Estimates for ideal, clean interfaces

tetragonal pentatungsten trisilicide (100)/orthorhombic cadmium uranate (010) interface
functional: surrogate r²SCAN+rVV10
remark: this method failed a lab check: work of separation
work of separation per unit area: 1.79 J/m²

rhombohedral bismuth(0001)/cubic Ba3SnO(111) interface
functional: surrogate r²SCAN+rVV10
work of separation per unit area: 0.99 J/m²

film of lead(111) on CrB-structured tantalum monoboride (111)
functional: surrogate r²SCAN+rVV10
remark: this method has passed no lab check, and failed one on pairs that react
interface separation energy: 1.92 J/m²

Cmcm Sr2Ta2O7(010) on Pnma CaZrO3(001)
functional: surrogate r²SCAN+rVV10
work of separation per unit area: 1.15 J/m²

tetragonal bismuth oxyselenide (103)/tetragonal praseodymium oxychloride (001) interface
functional: surrogate r²SCAN+rVV10
work of separation per unit area: 0.5 J/m²

Pm-3m YZn(110) on Pmc21 InGaN2(010) [wurtzite (10-10)]
functional: surrogate r²SCAN+rVV10
remark: this method failed a lab check: work of separation
work of separation per unit area: 2.62 J/m²

tetragonal magnesium antimonate (101)/rhombohedral gallium fluoride (10-14) interface
functional: surrogate r²SCAN+rVV10
work of separation per unit area: 1.08 J/m²

cubic CuAu3(100)/tetragonal NbIr(101) interface
functional: surrogate r²SCAN+rVV10
work of separation per unit area: 3.55 J/m²